Rough figures, taken from calculations and perturbed at random.

The approximate PBE0 prediction for the metastable (−3/−2) CTL above the VBM of C replacing O complexed with Ca replacing Hf (CO–CaHf) in m-hafnia is about 3.8 eV.
Approximate r²SCAN predicts the metastable (0/+1) CTL above the VBM for C on N's site next to C on N's site in wurtzite GaN (P63mc) to be 0.13 eV.
Property: metastable (−3/−2) CTL above the VBM; system: Ga on Hf's site in HfZrO4 (Pc, an ordered alloy) (remark: some electrons of Ga_Hf(-3) may be the host's own; the host may rearrange around Ga_Hf(-3)); approximate PBE0 value: 5.68 eV.
Approximate HSE06 | Mg replacing Zn complexed with an O vacancy (MgZn–VO) in IGZO (No. 10, atomically ordered alloy) | metastable (+1/+2) CTL above the VBM | 2.71 eV
Property: metastable (−1/0) CTL above the VBM; system: Ge replacing Zr complexed with N replacing O (GeZr–NO) in monoclinic zirconium dioxide (No. 14); approximate HSE06 value: about 2.27 eV.
The metastable (−2/−1) CTL above the VBM for B replacing Si complexed with F replacing O (BSi–FO) in α-quartz silicon dioxide (remark: B_Si–F_O(-2) has rearranged away from the named sites), according to approximate r²SCAN, is about 5.26 eV.
Checked the approximate r²SCAN metastable (−1/0) CTL above the VBM for a hafnium–oxygen divacancy (VHf–VO) in monoclinic hafnia (remark: the host may rearrange around v_Hf–v_O(0)) and got about 0.67 eV.
We consider C replacing O complexed with Hf replacing In (CO–HfIn) in bixbyite indium(III) oxide, for which the approximate HSE06 metastable (+3/+4) CTL above the VBM is 2.3 eV.
When N replacing O complexed with a H interstitial defect (N<sub>O</sub>–H<sub>i</sub>) in IGZO (No. 10, atomically ordered alloy) (remark: N_O–H_i(+5) may not be converged) is treated with approximate r²SCAN, the metastable (+4/+5) CTL above the VBM is -0.63 eV.
Note that the approximate HSE06 metastable (0/+1) CTL above the VBM for Y replacing La complexed with a H interstitial defect (Y<sub>La</sub>–H<sub>i</sub>) in A-type lanthana is 5.4 eV.
The predicted metastable (−1/0) CTL above the VBM for a lanthanum–oxygen divacancy (VLa–VO) in hexagonal lanthana (No. 164) (remark: the host may rearrange around v_La–v_O(0)), using approximate HSE06, is about 0.86 eV.
